Provenance: each value below was estimated by a machine-learned model emulating the named method, and none was calculated or measured. Some random noise has been added.

The estimated hybrid DFT (HSE06) data give the complex binding energy (neutral pair from neutral constituents, positive means attraction) for hydrogen at an interstitial site complexed with zirconium on the hafnium site in HfSiO4 (I41/amd) as 1.2 eV.
Modelling the Cd_{Ge}-C_{Si} complex in zincblende Si0.5Ge0.5 (#216, compositionally ordered alloy) with estimated hybrid DFT (HSE06), one finds that the complex binding energy for neutral defects (positive if bound) is about 1.0 eV.
For the interface segregation energy of the Ga/Si (100) interface with Cu at an interstitial site (remark: an idealized interface), estimated DFT (r2SCAN) yields -1.3 eV.
For the Na_Sn–Te_O pair in rutile tin(IV) oxide (#136), we find the estimated hybrid DFT (HSE06) pair binding energy (> 0 is attractive) for neutral pair from neutral constituents to be about 6.0 eV.
For an interstitial Ta atom attached to a vacant site bordered by three B in substitutional positions in Ge (germanium), estimated hybrid DFT (HSE06) gives the interstitial binding energy (relative to the existing neutral cluster and a distant neutral interstitial, positive if bound) as 5.4 eV.
Turning to the Ga_Zr–Y_Zr complex in HfZrO4 (No. 7, an ordered alloy), the estimated hybrid DFT (HSE06) complex binding energy (energy cost of separating the pair) for neutral pair from neutral constituents amounts to 0.5 eV.
